Sr₃Ru(HfN)₃ [P6₃/m] by ML-DFT-HSE06 => predicted band gap 0.00 eV
ReCo₃O₂ [P6₃/mmc] by ML-DFT-r2SCAN => predicted band gap 0.00 eV
Hf₃Zr₅Mo₃Pd₃N₆ [C2/m] by ML-DFT-r2SCAN => bulk modulus 221 GPa
Cu₆Sn₅ (001)/BaB₂O₄ (112̄0) stack by ML-r²SCAN+rVV10 with HSE06 band edges (remark: this method failed a lab check) => electron barrier 2.57 eV
Co (0001) deposited on V-terminated SrVO₃ (001) by ML-r²SCAN+rVV10 (remark: this method failed a lab check) => work of separation 1.90 J/m²
KTaO₃ (110)/hexagonal CuI (101̄0) junction by ML-r²SCAN+rVV10 with HSE06 band edges => valence offset (film less substrate) -2.84 eV
Ba7CaV8S24 [P63/mmc], (10-10) surface by ML-DFT-r2SCAN => work function 4.06 eV
Ru₃La/amorphous SiO₂ gate stack by ML-DFT-r2SCAN (remark: a learned potential made the glass) => unrelaxed work of separation 1.60 J/m²
Tl (101̄0) contact to 1L-InSe by ML-r²SCAN+rVV10 => unrelaxed work of separation 0.36 J/m²
GaAs (100)/BiOI (001) junction by ML-r²SCAN+rVV10 with HSE06 band edges => valence offset (film less substrate) 2.41 eV
LuIn₃B₄Te₉O₃ [P1̄] by ML-r²SCAN+U and HSE06 => static permittivity 10.9
ZrMnIn5 [Cmmm], (120) surface by ML-DFT-r2SCAN => surface energy 0.82 J/m²
Li₂CoSiO₄ [Pna2₁] by ML-r²SCAN+U (remark: without LO-TO splitting) => top optical phonon 963 cm⁻¹
amorphous Al₀.₉In₀.₁O₁.₀₉N₀.₂₇/GaN stack by ML-r²SCAN with hybrid band edges (remark: a learned potential made the glass; this method failed a lab check) => electron barrier 1.08 eV
Pd₃Ge [I4/mmm], (001) surface by ML-DFT-r2SCAN => work function 4.66 eV
Cs₄NaAgFe₂(CN)₁₂ [R3̄m] by ML-DFT-r2SCAN => shear modulus 6.4 GPa
Ca8La28Ga35Pd2 [P21/m] by ML-DFT-PBEsol => energy of formation -0.60 eV per atom
amorphous S24Se76 by ML-r²SCAN+D3 (remark: a learned potential made the glass) => formation energy 0.07 eV/atom
Se₀.₅₇S₀.₁₉Ge₀.₁₇Ga₀.₀₇ glass by ML-r²SCAN+D3 (remark: a learned potential made the glass) => formation energy -0.18 eV/atom
Ac₃YbTe₂Se₂ [P1] by ML-r²SCAN+rVV10 => bulk modulus 56 GPa
Rb₂PdSb₂ [Cmcm], barium-for-rubidium substitution (BaRb) by ML-r²SCAN+rVV10 with HSE06 band edges (remark: further charges may be stable) => transition level above valence band (+1/0) 1.14 eV
Si₁₋ₓGeₓ (x = 0.75)/Si₁₋ₓGeₓ (x = 0.125) interface grown on Si₀.₂₅Ge₀.₇₅(001) by ML-HSE06 + spin-orbit coupling (remark: this method failed a lab check) => hole barrier from the first layer into the second 0.34 eV
AgPd2Se3 [P-3m1] by ML-DFT-r2SCAN (remark: without LO-TO splitting) => top optical phonon 243 cm⁻¹
FeCo₆In₃ [P2₁/m] by ML-DFT-r2SCAN => bulk modulus 142 GPa